Output of a DFT surrogate (not calculations).

Within ML-r2SCAN+rVV10, the (111) surface of Cs8PtI6 (space group Pm-3m) is found to have a surface energy of 0.22 J/m².
C8H14 (space group P21/c, #14) was studied in ML-G0W0 with spin-orbit coupling, where its estimated band gap equals 7.96 eV.
The (010) surface of Nd3IO7 (space group C2221, #20) was studied in ML-r2SCAN (remark: 4f levels left out), where its ionization energy equals 5.19 eV.
amorphous Si0.62Bi0.22Mg0.09B0.07O1.77 was studied in ML-r2SCAN with HSE06's shift (remark: a learned potential made the glass; this method failed a lab check), where its estimated Tauc gap equals 4.70 eV.
amorphous Ga0.17Si0.2Te0.63 was studied in ML-r2SCAN+D3 (remark: a learned potential made the glass), where its formation energy equals -0.10 eV/atom.
Within ML-HSE06, Hf3Mn10VPdSe22 (space group Cm) is found to have an estimated band gap of 0.00 eV.
Zn3Pt6Ru (space group P21/m, #11) was studied in ML-r2SCAN, where its estimated band gap equals 0.00 eV.
Nb4Al3In3 (space group P3m1) was studied in ML-r2SCAN, where its phonon-limited resistivity at 300 K equals 58 μΩ cm.
amorphous Sb0.37Te0.51Se0.12 was studied in ML-r2SCAN+rVV10 (remark: a learned potential made the glass), where its density equals 5.75 g/cm³.
Within ML-r2SCAN+rVV10 with HSE06 band edges, the P-3m1 SrMg2Bi2(10-11)/F-43m GaAs(111)B heterointerface is found to have a valence offset (film less substrate) of 0.35 eV.
Within ML-r2SCAN with HSE06's shift, amorphous Fe33Mg30Hf20Ti17 oxide (remark: a learned potential made the glass; this method failed a lab check) is found to have an estimated Tauc gap of 4.23 eV.
Within ML-r2SCAN, Sr2GeF8 (space group P-421c, #114) is found to have a bulk modulus of 54 GPa.
Within ML-r2SCAN+rVV10 with HSE06 band edges, P-6m2 MoC(11-20) on top of P31c Ge3N4(10-10) (remark: this method failed a lab check) is found to have an electron barrier of 1.45 eV.
the Y0.7Hf0.3O1.65–InGaP2 interface was studied in ML-r2SCAN with hybrid band edges (remark: a learned potential made the glass; this method failed a lab check), where its electron barrier equals 1.84 eV.
Within ML-r2SCAN, Mn2B3 (space group Cmcm) (remark: without LO-TO splitting) is found to have a highest zone-center phonon of 987 cm⁻¹.
Within ML-r2SCAN, Au in contact with GaAs(110) is found to have an interface energy of 0.69 J/m².
The Mg interstitial in LaTaO4 (space group P21/c, #14) was studied in an ML model of the study of a defect (r2SCAN, against HSE06's band edges) (remark: further charges may be stable), where its defect's formation energy in mid-gap, under the growth that favours it equals -1.31 eV.
Substitutional Nb on the Zr site in ZrThO4 (space group I41/a, #88) was studied in ML-HSE06 (remark: further charges may be stable), where its transition level above valence band (+1/0) equals 4.02 eV.
Ag as a dilute alloying solute in alpha-Ta was studied in ML-r2SCAN, where its heat of solution from its element equals 1.00 eV.
Within ML-r2SCAN+rVV10, a Pmn21 Ag3PS4(110)/R-3c Zr3O(0001) stack (remark: this method failed a lab check) is found to have a work of separation of 3.19 J/m².
The (20-23) surface of Zr2TaZn6 (space group P6/mmm) was studied in ML-r2SCAN, where its work function equals 4.18 eV.
The (111) surface of TlNbO2F2 (space group Cc, #9) (from the bulk band edges) was studied in ML-HSE06, where its ionization energy equals 7.73 eV.
Within ML-r2SCAN+rVV10, amorphous Si-C-H (32 at.% C and 23 at.% H, balance Si, mass density 1.916 g cm⁻³) (remark: a learned potential made the glass) is found to have a formation energy of 0.20 eV/atom.
Within ML-r2SCAN, BaLaBS4 (space group P21/m) is found to have an estimated band gap of 2.42 eV.